Rough figures, taken from calculations and perturbed at random

Q: What does approximate HSE06 give for a nearest-neighbor pair of a Zr atom occupying a Hf site and Sc substituting for Hf in polar orthorhombic HfO2 (Pca21) (remark: the host may rearrange around Sc_Hf(+1))?
A: The defect-pair binding energy for Sc_Hf(+1) + Zr_Hf(0) → Sc_Hf–Zr_Hf(+1) is -0.29 eV.

Q: What does approximate HSE06 give for the Ca_Al-Ca_Al pair in sapphire (Al2O3)?
A: The thermodynamic 0/-1 level above the valence band is 1.5 eV.

Task: estimate the approximate HSE06 result for the Zr_Ga-V_Ga pair in the -2 charge state in GaN (wurtzite).
Answer: migration energy (in all three dimensions) 3.06 eV

Q: What does approximate HSE06 give for aluminum replacing a gallium atom next to germanium replacing a gallium atom in β-Ga2O3 (C2/m)?
A: The fixed-charge binding energy for Al_Ga(0) + Ge_Ga(+1) → Al_Ga–Ge_Ga(+1) is -0.2 eV.

Task: estimate the approximate HSE06 result for the nearest-neighbour configuration of the V_P defect and Mg at a site normally held by Ga in zinc-blende GaP.
Answer: transition level above valence band (-2/-3) 1.96 eV

Q: What does approximate HSE06 give for N at an interstitial site adjacent to substitutional Y on the Al site in wurtzite AlN?
A: The binding energy (positive if they attract) (Y_Al(0) + N_i(+2) → Y_Al–N_i(+2)) is 0.35 eV.

Q: What does approximate HSE06 give for the nearest-neighbour configuration of a vacancy left by a missing S atom and a single H interstitial in bulk 2H-WS2?
A: The position of the +1/0 level above the VBM is 0.1 eV.

Task: estimate the approximate r2SCAN result for As-site S with an adjacent As vacancy [-2] in zinc-blende GaAs.
Answer: activation energy for migration (in all three dimensions) 3.14 eV

Q: What does approximate HSE06 give for a single B atom replacing C and N at a site normally held by C on neighbouring sites in 3C-SiC (F-43m)?
A: The E_C − ε(+1/0) is 1.83 eV.

Q: What does approximate HSE06 give for N on O's site next to Ta on Zr's site in monoclinic ZrO2 (remark: N_O–Ta_Zr(+6) may not be converged)?
A: The binding energy associated with N_O(+5) + Ta_Zr(+1) → N_O–Ta_Zr(+6) is -0.77 eV.

Q: What does approximate HSE06 give for As occupying one Si site and B substituting for Si side by side in α-quartz SiO2?
A: The complex binding energy, As_Si(+1) + B_Si(0) → As_Si–B_Si(+1) is 0.23 eV.

Q: What does approximate HSE06 give for the nearest-neighbour pair of a vacancy on the Ge sublattice and interstitial O in germanium?
A: The binding energy of the pair in charge state -2 is 1.38 eV.

Task: estimate the approximate HSE06 result for the C_Si-Cu_i complex in silicon (remark: the host may rearrange around C_Si–Cu_i(-1)).
Answer: association energy for C_Si(0) + Cu_i(0) + e⁻ → C_Si–Cu_i(-1) 0.16 eV

Task: estimate the approximate HSE06 result for beryllium replacing an indium atom paired with phosphorus replacing an indium atom in zinc-blende InP (F-43m).
Answer: reaction energy gain for Be_In(-1) + P_In(+1) → Be_In–P_In(0) 0.57 eV

Q: What does approximate HSE06 give for a complex of a Zr atom occupying an Y site and the O vacancy in C-type Y2O3 (remark: at or just beyond a band edge in HSE06)?
A: The (-2/-3) level measured from the valence band maximum is 6.33 eV.

Q: What does approximate HSE06 give for interstitial Al atoms carrying total charge +3 in TiO2 (I41/amd) (anatase)?
A: The migration enthalpy (in all three dimensions) is 0.96 eV.

Q: What does approximate HSE06 give for the Na_Mg-V_Mg complex in rock-salt MgO?
A: The binding energy (positive if they attract) (Na_Mg(-1) + v_Mg(-2) → Na_Mg–v_Mg(-3)) is -1.13 eV.

Task: estimate the approximate HSE06 result for Mg on Zn's site next to a vacancy of Zn in InGaZnO4 (P2/m) (an ordered alloy).
Answer: binding energy of the complex formed via Mg_Zn(0) + v_Zn(-2) → Mg_Zn–v_Zn(-2) -0.38 eV

Q: What does approximate HSE06 give for an extra C atom between lattice sites and one Si atom in place of a host C atom on neighbouring sites in diamond (C)?
A: The neutral binding energy is 1.06 eV.

Task: estimate the approximate HSE06 result for migration of interstitial potassium in Si2N2O (Cmc21) (orthorhombic, charge +1).
Answer: migration energy (along [0 0 1]) 1.21 eV

Q: What does approximate HSE06 give for a complex of Ga substituting for In and Hf at an In site in bixbyite In2O3?
A: The binding energy (positive if they attract) (Fermi level at mid-gap) is 0.13 eV.

Task: estimate the approximate HSE06 result for nitrogen substituting for oxygen next to yttrium replacing a hafnium atom in HfZrO4 (Pc) (an ordered alloy).
Answer: E_B (neutral) 1.26 eV

Q: What does approximate r2SCAN give for Ta migration by the interstitial mechanism in GeO2 (P3121) (α-quartz, charge +5) (remark: r2SCAN's barrier changed by +0.38 eV from the smaller supercell to the larger, so it may not be converged in the cell's size)?
A: The migration barrier (in all three dimensions) is 1.46 eV.